Estimated by a model fitted to DFT

film of cubic Mo3Ga(110) on orthorhombic inverse perovskite Sr3SiO(100) by ML-r2SCAN+rVV10 (remark: this method failed a lab check: work of separation) => work of interfacial separation 2.36 J/m²
film of tetragonal InPS4(100) on orthorhombic lead(II) oxide (100) by ML-r2SCAN+rVV10 => work of interfacial separation 0.23 J/m²